Approximate values from a learned model for real and hypothetical materials (not first-principles results).

LiNi8 (I4/mmm) was studied in ML-r²SCAN, where its Debye temperature equals 502 K.